Estimates, from a fitted model

ML-estimated bandgap [electron volts]
KLuSe2: 3.28
TlBi5S8: 0.90
Ba2LaAsSe5: 1.91
Ag0.05Cu1.95Te: 1.01
InBi2Se4Cl: 1.12
monoclinic Rb3GaSb2S8 [P2_1/c, No. 14]: 2.32
YTeF: 1.89
Li0.5Cu1.5ZnSnS4: 1.65
cubic GaN0.9999C0.0001 [F-43m, No. 216]: 3.26
Al0.4Ga0.6As: 1.94
Cu2.06Zn1.02Ge0.57Te0.205S0.205Se4: 1.21
Mn2SeO: 2.53
Zr0.26Ti0.74S3: 1.18
Hf0.08Ti0.92Se2: 0.08
Cs2Mn0.1Sn0.9GeBr6: 1.95
Eu2O2(SiN2): 2.16
Ge0.09Sn0.91S: 1.17
Ca3Y6As4S22: 2.23
Hg4BaGa2Te8: 0.99
Ca6ZrTe8: 1.59
BiI2SbSe2: 1.42
CsH2SbO2: 3.34
Cu2Zn0.1Cd0.9SnS4: 1.39
Hg0.03Ca2.97Sb2O5Cl2: 3.77